Machine-learning estimates, not calculations

compound; functional; remark; work of separation [J/m²]
TbZn(110) on top of RbDyO2(0001); surrogate r2SCAN+rVV10; this method failed a lab check: work of separation; 0.33
Fm-3m Rh(100) on I4/mcm CuAl2(211); surrogate r2SCAN+rVV10; -; 5.28
P63/mmc Re(10-10) on I4/mcm Ta2Si(101); surrogate r2SCAN+rVV10; -; 5.13
HfH2(101) on top of CaCN2(11-20); surrogate r2SCAN+rVV10; this method failed a lab check: work of separation; 0.83
FeAs2(001) on top of RuP2(010); surrogate r2SCAN+rVV10; -; 2.82
In(001) on top of Cu3Sn(100); surrogate r2SCAN+rVV10; -; 1.44
TbMg(100) on top of CaCN2(01-12); surrogate r2SCAN+rVV10; this method failed a lab check: work of separation; 1.12
P63/mmc WSe2(0001) on Fddd Ag2SO4(001); surrogate r2SCAN+rVV10; -; 0.45
BaZnF4(110) on top of BiOF(001); surrogate r2SCAN+rVV10; -; 0.66
LaZn(110) on top of Xe(110); surrogate r2SCAN+rVV10; this method failed a lab check: work of separation; 0.16
CoSi(100) on top of cubic GeTe(110); surrogate r2SCAN+rVV10; this method failed a lab check: work of separation; 1.58
Hf(0001) bonded to MoB(112); surrogate r2SCAN+rVV10; this method has passed no lab check, and failed one on pairs that react; 4.53
Y2C3(110) on top of Rb2Se(110); surrogate r2SCAN+rVV10; this method failed a lab check: work of separation; 0.96
Nb3Pt(111) on top of Pd2Si(10-10); surrogate r2SCAN+rVV10; -; 4.24
P63/mmc Tm(10-10) on Fd-3m YIr2(100); surrogate r2SCAN+rVV10; -; 4.1
rhombohedral LaAlO3(11-20) on top of ZnPtF6(01-12); surrogate r2SCAN+rVV10; -; 1.15
LaPb3(111) on top of YVO4(100); surrogate r2SCAN+rVV10; this method failed a lab check: work of separation; 0.94
P63/mmc Hf2S(10-12) on P63/mmc Zn(0001); surrogate r2SCAN+rVV10; -; 2.64
Ti2GaN(0001) on top of ThNi2(0001); surrogate r2SCAN+rVV10; -; 4.85
P63/mmc Ru(0001) on R-3m Y2C(0001); surrogate r2SCAN+rVV10; -; 3.66
Ni(111) bonded to NbSi2(11−21); surrogate r2SCAN+rVV10; this method has passed no lab check, and failed one on pairs that react; 4.41
P6/mmm LaCu2(0001) on Fm-3m LuS(100); surrogate r2SCAN+rVV10; -; 1.81
β-W(110) on top of Ba2HfS4(110); surrogate r2SCAN+rVV10; this method failed a lab check: work of separation; 2.06
P6/mmm YCu5(0001) on Fm-3m MgS(100); surrogate r2SCAN+rVV10; this method failed a lab check: work of separation; 1.05